Surrogate-model predictions

Task: estimate the ML-predicted r2SCAN+rVV10 result for the MnPt(001)/SrMg(100) interface.
Answer: interfacial work of separation 3 J m⁻²